- YZn₂Ag (P4mm, No. 99): ML-r2SCAN meta-GGA absorptive part ε2 of the complex permittivity for 633 nm light 11.7
- Cd₂Cu₄AlAs₃ (P4̄m2, No. 115): ML-r2SCAN meta-GGA hyperbolic bandwidth 0.001 eV
- Au₄Si (P4̄2₁c, No. 114): ML-r2SCAN meta-GGA interband ε2 at 5 eV 6.01
- double perovskite Sr₂InSbO₆: ML-r2SCAN meta-GGA inverse volume compressibility 154 GPa